Surrogate-model predictions for known or invented materials (not simulated directly):

tetragonal Al4B2Ni9 [#121] by ML-DFT (r2SCAN) -> formation energy from the elements -0.47 eV atom⁻¹